Estimates, from a fitted model

Columns: ML-estimated highest zone-center phonon frequency [meV]; ML-estimated enthalpy of formation ΔH_f [eV/atom]
Hg3Se0.2S0.8O6 = 130 -0.9
ScPdO$_{2}$ = 87 -2.5
FeNbO$_{6}$Zn$_{2}$ = 95 -2.2
Mg$_{2}$As$_{0.32}$P$_{1.68}$O$_{7}$ = 150 -2.8
CrAg(GeS3)2 = 57 -0.54
Rb6MnHgTe5 = 23 -1.0
Ho₂SnGe₂ = 28 -0.78
Sn$_{2}$V$_{2}$NiO$_{8}$ = 94 -2.1